Surrogate-model predictions

| compound | functional | remark | result |
|---|---|---|---|
| cubic TiIr3(110) grown on hexagonal NbB2(0001) | ML-estimated r2SCAN+rVV10 | - | work of separation per unit area 6.3 J/m² |
| Fd-3m YPt2(100) on Fm-3m Ir(100) | ML-estimated r2SCAN+rVV10 | - | work of separation per unit area 4.5 J/m² |
| P-6m2 MoP(0001) on Im-3m Mo(111) | ML-estimated r2SCAN+rVV10 | - | work of separation per unit area 4.9 J/m² |
| CuPd(110)/rock salt-structured ZrC(110) interface | ML-estimated r2SCAN+rVV10 | this method has passed no lab check, and failed one on pairs that react | interface separation energy 3.9 J/m² |
| Fm-3m Pd(110) on I4/m Ta4N5(001) | ML-estimated r2SCAN+rVV10 | - | work of separation per unit area 2.9 J/m² |
| hexagonal ScAl3C3(0001) grown on hexagonal Nd2O3(0001) | ML-estimated r2SCAN+rVV10 | - | work of separation per unit area 1.7 J/m² |
| rhombohedral Ca2PI(10-14) grown on cubic InAs(110) | ML-estimated r2SCAN+rVV10 | - | work of separation per unit area 0.7 J/m² |
| Fm-3m Pt(100) on Fd-3m Mg2GeO4(110) | ML-estimated r2SCAN+rVV10 | this method failed a lab check: work of separation | work of separation per unit area 1.9 J/m² |
| tetragonal TiAl(001) grown on CsCl-type NdZn(111) | ML-estimated r2SCAN+rVV10 | - | work of separation per unit area 3.2 J/m² |
| Bi(0001) on B-ended MgB2(10−14) (aluminium diboride structure) | ML-estimated r2SCAN+rVV10 | this method has passed no lab check, and failed one on pairs that react | interface separation energy 0.7 J/m² |
| orthorhombic Nb2C(201) grown on cubic LaPd3(100) | ML-estimated r2SCAN+rVV10 | - | work of separation per unit area 4.1 J/m² |
| I41/amd YSi2(001) on F-43m InSb(110) | ML-estimated r2SCAN+rVV10 | this method failed a lab check: work of separation | work of separation per unit area 0.8 J/m² |
| P63/mmc TaS2(0001) on P63/mmc Mg(10-10) | ML-estimated r2SCAN+rVV10 | - | work of separation per unit area 1.5 J/m² |
| Fm-3m Co2FeAl(100) on R-3m NaRhO2(10-14) | ML-estimated r2SCAN+rVV10 | this method failed a lab check: work of separation | work of separation per unit area 2.4 J/m² |
| tetragonal LaOF(101) grown on trigonal SrMg2Sb2(0001) | ML-estimated r2SCAN+rVV10 | - | work of separation per unit area 0.9 J/m² |
| I4/mmm TiGa3(101) on Pnma MoO3(100) | ML-estimated r2SCAN+rVV10 | this method failed a lab check: work of separation | work of separation per unit area 1.7 J/m² |
| P4/mmm PdHg(110) on R-3 ZnSnF6(01-12) | ML-estimated r2SCAN+rVV10 | this method failed a lab check: work of separation | work of separation per unit area 0.4 J/m² |
| Fd-3m ScNi2(100) on Fm-3m LaSb(100) | ML-estimated r2SCAN+rVV10 | - | work of separation per unit area 2.3 J/m² |
| tetragonal Ba3In2O6(001) grown on sulvanite-type Cu3TaTe4(100) | ML-estimated r2SCAN+rVV10 | - | work of separation per unit area 0.7 J/m² |
| P213 RhSi(110) on Fm-3m PbTe(100) | ML-estimated r2SCAN+rVV10 | this method failed a lab check: work of separation | work of separation per unit area 0.9 J/m² |
| Sb(0001)/B-terminated aluminium diboride-structured NbB2(0001) interface | ML-estimated r2SCAN+rVV10 | this method has passed no lab check, and failed one on pairs that react | interface separation energy 0.9 J/m² |
| rock-salt KF(100) grown on orthorhombic Ca3VN3(100) | ML-estimated r2SCAN+rVV10 | - | work of separation per unit area 0.6 J/m² |
| monoclinic ZrO2(110) grown on cubic FeSi(100) | ML-estimated r2SCAN+rVV10 | - | work of separation per unit area 1.6 J/m² |
| oP10-CrB4(100) grown on orthorhombic Gd3GaO6(110) | ML-estimated r2SCAN+rVV10 | this method failed a lab check: work of separation | work of separation per unit area 2.3 J/m² |
| tetragonal CoSn2(110) grown on fluorite-type PrH2(111) | ML-estimated r2SCAN+rVV10 | - | work of separation per unit area 1.4 J/m² |
| Re(0001)/MnP-structured PtSi(210) interface | ML-estimated r2SCAN+rVV10 | this method has passed no lab check, and failed one on pairs that react | interface separation energy 3.3 J/m² |
| α-Ta(110) grown on cubic CsF(100) | ML-estimated r2SCAN+rVV10 | this method failed a lab check: work of separation | work of separation per unit area 0.6 J/m² |
| α-Ga(111) grown on B2 TiTc(110) | ML-estimated r2SCAN+rVV10 | - | work of separation per unit area 3.6 J/m² |
| α-Th(100) grown on fluorite-type DyH2(111) | ML-estimated r2SCAN+rVV10 | - | work of separation per unit area 1.6 J/m² |
| Fm-3m Co2MnSi(111) on R-3m KErS2(0001) | ML-estimated r2SCAN+rVV10 | this method failed a lab check: work of separation | work of separation per unit area 0.5 J/m² |
| cubic FeRh(110) grown on monoclinic MoO2(10-1) | ML-estimated r2SCAN+rVV10 | - | work of separation per unit area 2 J/m² |
| orthorhombic V6Si5(010) grown on cubic LaZn(100) | ML-estimated r2SCAN+rVV10 | - | work of separation per unit area 3.2 J/m² |